NaSbO3/PbZrO3 on Sr0.5Pb0.5Zr0.25Hf0.75O3(001) by an ML model of a dielectric-dependent hybrid + SOC (remark: this method failed a lab check) => band offset CBM(PbZrO3) − CBM(NaSbO3) 2.2 eV
LaRh2/AlGaN2(000-1) by ML-r2SCAN with HSE06 band edges (remark: this method failed a lab check) => electron injection barrier 2.2 eV
In2SbF6 (P2_1/c, no. 14) by ML-r2SCAN+U => shear modulus 4.7 GPa
HfZrScNO (R-3), (3-1-24) surface by ML-r2SCAN => surface energy 1.7 J/m²
CaPdBi2 intermetallic (P4/nmm, no. 129) by ML-r2SCAN => bulk modulus 52 GPa
Al2RuPt (Cmcm) by ML-r2SCAN => predicted Eg 0.0 eV
aluminum niobium oxide AlNbO3 (P-6m2, no. 187) by ML-r2SCAN, quasi-harmonic to first order => direction-averaged linear expansion coefficient αL(300 K) computed with the r2SCAN functional 5 ppm/°C
Fe3CuAl4 intermetallic (P4/mmm, no. 123), (110) face by an ML model of the study of adsorption in HSE06 (starting from r2SCAN's structures) => HSE06 adsorption energy of S -2.0 eV